Rough figures, taken from calculations and perturbed at random.

Here the hole barrier for a delafossite PtCoO2(01-12)/trigonal Te(10-10) Schottky contact (remark: this method failed a lab check: a barrier's change between two metals on one substrate) is given by approximate r2SCAN+rVV10 with HSE06 band edges as about 0.04 eV.
Note that the approximate HSE06 + SOC segregation energy from the bulk for the B-on-Ge defect in atomic layer 4 (site 3, next to 3 Ge and 1 Si atoms) of the Si0.5Ge0.5/amorphous Ti0.33(Si,Ge)0.67 junction, sample 2 is about 0.05 eV.
We consider the B-for-Al or B-for-In substitution at the heterointerface of In0.5Al0.5As on (001)-oriented InP (1.43×10¹⁴ atoms/cm²), for which the approximate HSE06 energy relative to the main interface site (in place of In, in the third atomic layer of InP) is about -0.01 eV.
Our approximate r2SCAN estimate of the migration barrier (in all three dimensions) for S migration by the interstitial mechanism in GaSb (F-43m, zinc-blende, charge 0) (remark: The final single points moved r2SCAN's barrier by -0.23 eV, so it depends on the k-points, or on which electronic state a run finds) is 0.97 eV.
In the case of the Mo Σ3(112) grain boundary with S substituted at the loose site, the segregation energy per defect from approximate LDA (Quantum ESPRESSO, on a learned potential's structure, mesh ang: 32) is -1.0 eV.
With the approximate HSE06 functional, the metastable transition level below conduction band (-2/-3) for the lanthanum–germanium complex (La(Al)–Ge(Al)) in alpha-Al2O3 (remark: some electrons of Ge_Al–La_Al(-3) may be the host's own) works out to 0.80 eV.
We report the approximate r2SCAN segregation energy (from the interior of Al0.5Ga0.5As) for the B-for-Al or B-for-Ga substitution at the heterointerface of Al0.5Ga0.5As on (001)-oriented GaAs (0.78×10¹⁴ atoms/cm²) as about -0.11 eV.
The binding energy (positive if they attract) (Fermi level at the conduction band's bottom) obtained with approximate HSE06 for Sn on Si's site next to interstitial Na in alpha-quartz SiO2 (P3221) (remark: the host may rearrange around Sn_Si–Na_i(-1); the host may rearrange around Na_i(-1)) is 2.5 eV.
The transition level above valence band (+7/+5) for the hafnium–carbon complex (Hf(Al)–C(O)) in alpha-Al2O3 (R-3c) (remark: C_O–Hf_Al(+7) may not be converged; C_O–Hf_Al(+5) may not be converged; the host may rearrange around C_O–Hf_Al(+5); the host may rearrange around C_O–Hf_Al(+7)), according to approximate PBE0, is 1.45 eV.
As for O as an interstitial at the interface of GaAs on Ge(001) (1.55×10¹⁴ per cm²) (remark: a nearly equal site gives another shift), the partition energy (inside GaAs less inside Ge) with approximate HSE06 comes out at 0.59 eV.
Using approximate r2SCAN+rVV10 with HSE06 band edges, we find that the hole barrier for a face-centered cubic Al(111)/cubic Si(111) Schottky contact (remark: this method failed a lab check: a barrier's change between two metals on one substrate) is 0.73 eV.
Property: conduction offset (film less substrate); system: P63mc CdS(0001)A on R-3c Ga2O3(0001); approximate r2SCAN+rVV10 with HSE06 band edges value: about -1.09 eV.
Question: For a carbon-on-oxygen substitution (C(O)) in c-In2O3 (remark: at or just beyond a band edge in HSE06), what is the transition level above valence band (+2/-1) in approximate HSE06? Answer: 2.73 eV.
Note that the approximate HSE06 + SOC shift of the electron barrier for sample 9 of the contact of amorphous Ti0.50Si0.50 on silicon with Si replaced by As at plane 4, site 4 (4 Si neighbours) is -0.4 eV.
Entry for the vacancy–magnesium complex (V(O)–Mg(Zn)) in B4 ZnO: approximate HSE06 metastable transition level above valence band (+2/+1) = about 1.84 eV.
